## Cs2LiScSb2 [Ibam], C on Sb's site
ML-r²SCAN+rVV10 with HSE06 band edges results
remark: further charges may be stable
(0/-1) defect level above the top of the valence band: 0.7 eV

## SrCaMgP2 [P3m1], P vacancy
ML-DD-RSH-CAM results
remark: further charges may be stable
(0/-1) defect level above the top of the valence band: 2.3 eV

## Hf2N2S [Immm], Dy on Hf's site
ML-r²SCAN with HSE06 band edges results
remark: further charges may be stable; 4f levels left out
(0/-1) defect level above the top of the valence band: 0.0 eV

## Ta2Pd3Se8 [Pbam], H interstitial defect
ML-HSE06 results
remark: further charges may be stable
(0/-1) defect level above the top of the valence band: 1.1 eV

## Ge(SeO3)2 [P2_1/c], F replacing O
ML-r²SCAN with HSE06 band edges results
remark: further charges may be stable
(0/-1) defect level above the top of the valence band: 4.2 eV

## Be2Ge2AsP3 [C2], O replacing As
ML-r²SCAN with HSE06 band edges results
remark: further charges may be stable
(0/-1) defect level above the top of the valence band: 0.8 eV

## MgCO3 (magnesium carbonate) [R-3c], vanadium replacing Mg
ML-HSE06 results
remark: further charges may be stable
(0/-1) defect level above the top of the valence band: 6.5 eV

## Ba2TaO5 [P1], N replacing O
ML-r²SCAN with HSE06 band edges results
remark: further charges may be stable
(0/-1) defect level above the top of the valence band: 2.2 eV

## Mg2ZnS3 [Cc], N replacing S
ML-r²SCAN with HSE06 band edges results
remark: further charges may be stable
(0/-1) defect level above the top of the valence band: 1.1 eV

## Zr3SiO8 [I-42m], Zr vacancy
ML-r²SCAN with HSE06 band edges results
remark: further charges may be stable
(0/-1) defect level above the top of the valence band: 1.7 eV

## GaAs (gallium monoarsenide) [F-43m], Co replacing Ga
ML-HSE06 results
remark: further charges may be stable
(0/-1) defect level above the top of the valence band: 0.0 eV

## In12Te7S6 [P6_3/mmc], P replacing Te
ML-DD-RSH-CAM results
remark: further charges may be stable
(0/-1) defect level above the top of the valence band: 0.3 eV